Surrogate-model predictions

## I-42m V3S(101) on Fm-3m Th(100)
ML-estimated r2SCAN+rVV10 results
work of separation per unit area: 2.76 J/m^2

## I41/amd YSi2(101) on P21/m HfTe3(001)
ML-estimated r2SCAN+rVV10 results
work of separation per unit area: 0.96 J/m^2

## hexagonal Sc5Si3(10-10) with a MAX-phase Ti2GaN(0001) overlayer
ML-estimated r2SCAN+rVV10 results
work of separation per unit area: 3.94 J/m^2

## C49 ZrSi2(010) with a L12-ordered CuAu3(100) overlayer
ML-estimated r2SCAN+rVV10 results
work of separation per unit area: 3.15 J/m^2

## P4/mbm Nb3B2(100) on P42/mnm IrO2(110)
ML-estimated r2SCAN+rVV10 results
work of separation per unit area: 5.19 J/m^2

## trigonal La2O3(0001) with a B2 LiTl(100) overlayer
ML-estimated r2SCAN+rVV10 results
remark: this method failed a lab check: work of separation
work of separation per unit area: 1.06 J/m^2

## cubic ThN(100) with an orthorhombic V6Si5(010) overlayer
ML-estimated r2SCAN+rVV10 results
work of separation per unit area: 2.45 J/m^2

## Cr(110) on Y-ended YB2(11−21) (aluminium diboride structure)
ML-estimated r2SCAN+rVV10 results
remark: this method has passed no lab check, and failed one on pairs that react
interface separation energy: 2.36 J/m^2

## cubic AlP(111)A with a CdI2-type PdTe2(0001) overlayer
ML-estimated r2SCAN+rVV10 results
remark: this method failed a lab check: work of separation
work of separation per unit area: 0.61 J/m^2

## Ibam V6Si5(011) on Fdd2 Au2O3(110)
ML-estimated r2SCAN+rVV10 results
remark: this method failed a lab check: work of separation
work of separation per unit area: 5.78 J/m^2

## interface between Cu3Au(111) and Sr2TiO4(001) (K2NiF4 structure)
ML-estimated r2SCAN+rVV10 results
remark: this method failed a lab check: a work of adhesion's change between two substrates
interface separation energy: 0.91 J/m^2

## tetragonal BaMoO4(101) with a hexagonal Dy(0001) overlayer
ML-estimated r2SCAN+rVV10 results
remark: this method failed a lab check: work of separation
work of separation per unit area: 1.63 J/m^2

## hexagonal AuSn(10-11) with a tetragonal NbRu(111) overlayer
ML-estimated r2SCAN+rVV10 results
work of separation per unit area: 3.35 J/m^2

## hexagonal Zr5Al3C(0001) with a trigonal Sb2Te(0001) overlayer
ML-estimated r2SCAN+rVV10 results
work of separation per unit area: 2.22 J/m^2

## Mg(0001) on MoB2(01−12) (rhombohedral MoB2 structure)
ML-estimated r2SCAN+rVV10 results
remark: this method has passed no lab check, and failed one on pairs that react
interface separation energy: 2.6 J/m^2

## cubic MgS(100) with a monoclinic Y2Si2O7(110) overlayer
ML-estimated r2SCAN+rVV10 results
work of separation per unit area: 0.8 J/m^2